Predictions of a model fitted to DFT for materials that may not exist.

ML-DFT-r2SCAN run on Rh5AuP2 in No. 71 finished: unscreened plasma energy of free electrons = 4.29 eV
ML-r²SCAN+rVV10 run on BaBiF in No. 11 finished: unscreened plasma energy of free electrons = 2.96 eV
ML-DFT-r2SCAN run on Sr2YZn9 in No. 130 finished: unscreened plasma energy of free electrons = 3.97 eV
ML-DFT-r2SCAN run on Rh3AuMn in No. 38 finished: unscreened plasma energy of free electrons = 3.59 eV
ML-DFT-r2SCAN run on Zr4Ru2Rh in No. 166 finished: unscreened plasma energy of free electrons = 4.41 eV
ML-r²SCAN+rVV10 run on Ca4NIn in No. 10 finished: unscreened plasma energy of free electrons = 2.03 eV
ML-DFT-r2SCAN run on CaNbGe4 in No. 191 finished: unscreened plasma energy of free electrons = 3.98 eV
ML-DFT-r2SCAN run on BaNi4Zn in F-43m finished: unscreened plasma energy of free electrons = 2.85 eV
ML-DFT-r2SCAN run on Co2MnAl in No. 71 finished: unscreened plasma energy of free electrons = 3.49 eV
ML-r²SCAN+rVV10 run on Zn2InSn6Sb10 in No. 63 finished: unscreened plasma energy of free electrons = 2.54 eV
ML-DFT-r2SCAN run on La5Se2Ge5 in No. 12 finished: unscreened plasma energy of free electrons = 2.06 eV
ML-DFT-r2SCAN run on La6EuNi3Pd4 in No. 198 finished: unscreened plasma energy of free electrons = 1.88 eV
ML-DFT-r2SCAN run on LaHf3TaTi5Cu2Mo2 in No. 189 finished: unscreened plasma energy of free electrons = 2.76 eV
ML-DFT-r2SCAN run on Ba2AgCa in C2/m finished: unscreened plasma energy of free electrons = 2.16 eV
ML-DFT-r2SCAN run on Ce2MgAl3 in No. 194 finished: unscreened plasma energy of free electrons = 2.53 eV
ML-DFT-r2SCAN run on Th6Cu2BTe2O3 in I4/mmm finished: unscreened plasma energy of free electrons = 2.59 eV
ML-DFT-r2SCAN run on Pt2Al in No. 62 finished: unscreened plasma energy of free electrons = 4.22 eV
ML-DFT-r2SCAN run on Cu8Ir2Ge in No. 12 finished: unscreened plasma energy of free electrons = 4.57 eV
ML-DFT-r2SCAN run on Sc3FeSi3 in No. 12 finished: unscreened plasma energy of free electrons = 1.70 eV
ML-DFT-r2SCAN run on Ga3AsSb3 in No. 176 finished: unscreened plasma energy of free electrons = 3.42 eV
ML-DFT-r2SCAN run on Ag3Cu6Zn5 in No. 71 finished: unscreened plasma energy of free electrons = 7.79 eV
ML-DFT-r2SCAN run on YbCaGe in I4/mmm finished: unscreened plasma energy of free electrons = 1.26 eV
ML-r²SCAN+rVV10 run on Co3Pt7 in No. 123 finished: unscreened plasma energy of free electrons = 6.03 eV
ML-r²SCAN+rVV10 run on LiBa2Ir in No. 160 finished: unscreened plasma energy of free electrons = 1.68 eV
ML-DFT-r2SCAN run on La5YPt6 in No. 65 finished: unscreened plasma energy of free electrons = 5.14 eV
ML-DFT-r2SCAN run on MgAl2Fe2Cu2Ag2 in No. 11 finished: unscreened plasma energy of free electrons = 4.38 eV
ML-DFT-r2SCAN run on Hf4MgN2Te in No. 187 finished: unscreened plasma energy of free electrons = 3.34 eV
ML-DFT-r2SCAN run on LaNd3Ag4Sn4 in No. 1 finished: unscreened plasma energy of free electrons = 1.42 eV
ML-DFT-r2SCAN run on LaScTe in No. 129 finished: unscreened plasma energy of free electrons = 2.59 eV
ML-DFT-r2SCAN run on Rb4MgHf3O12 in Im-3m finished: unscreened plasma energy of free electrons = 1.68 eV
ML-DFT-r2SCAN run on HfZrZn3Ga in No. 160 finished: unscreened plasma energy of free electrons = 3.47 eV
ML-DFT-r2SCAN run on TiRuHf in No. 8 finished: unscreened plasma energy of free electrons = 3.66 eV